Neural-network predictions for materials that may not exist (not simulated directly):

Calculations on the interface between Mg(0001) and M′-fergusonite-structured YTaO4(−111) with ML-r²SCAN+rVV10 (remark: this method failed a lab check) yield an interface separation energy of 0.72 J m⁻².
Calculations on the interface between Ir(111) and Co-ended FeSi-structured CoSi(111) with ML-r²SCAN+rVV10 (remark: this method failed a lab check) yield an interface separation energy of 4.12 J m⁻².
With ML-r²SCAN+rVV10, we obtain for the interface between Y(0001) and rock salt-structured MgO(110) (remark: this method failed a lab check) an interface separation energy of 2.26 J m⁻².
With ML-r²SCAN+rVV10, we obtain for Co(0001) on B-ended VB2(0001) (aluminium diboride structure) (remark: this method failed a lab check) an interface separation energy of 4.49 J m⁻².